Calculated results with some random noise added

{"formula": "monoclinic hafnium(IV) oxide", "sg": "P2_1/c, No. 14", "case": "interstitial nitrogen next to tantalum incorporated on the hafnium sublattice (N(i)–Ta(Hf))", "xc": "approximate HSE06", "remark": "Ta_Hf–N_i can rearrange into a lower defect", "transition level (3+/4+) below E_c [eV]": 4.39}